ML-r2SCAN+rVV10 with HSE06 band edges predicts that face-centered cubic Au (100)/orthorhombic SrZnO$_{2}$ (100), lattice match 2 (remark: this method failed a lab check) has an n-SBH of 2.90 eV.
ML-r²SCAN gives the (110) surface of CaBe5N4 in I-4 (from the bulk band edges) an ionisation energy of 4.23 eV.
ML-r2SCAN+rVV10 predicts that bilayer Nb$_{5}$Se$_{2}$Te$_{4}$ (remark: this method failed a lab check) has a work of separation W$_{sep}$ of 0.391 J/m^2.
ML-r2SCAN+U and HSE06 predicts that Cu2 Ga1 O4 in #88 has an ε$_{s}$ of 14.3.
ML-r2SCAN+rVV10 predicts that Ni(111) on KBr(001) (rock salt structure) (remark: this method failed a lab check) has a W$_{sep}$ of 0.50 J/m^2.
ML-r²SCAN gives LaCu$_{2}$/Si (110), with interfacial B an interface energy of -0.12 J/m^2.
ML-r²SCAN gives Hf2 N1 Zr1(010) surface in #65 a specific surface energy of 2.18 J/m^2.
ML-RPBE gives the (11-21) surface of ScZrVB6 in P-6m2 a ΔE_C (RPBE) of 1.46 eV.